ML estimates for real and hypothetical materials (not simulated directly):

ML-r²SCAN gives CsY6TiCuRu2Se7 in Cmcm an estimated band gap of 0.00 eV.
ML-r²SCAN predicts that SrBrCl in Pnma has an estimated band gap of 5.51 eV.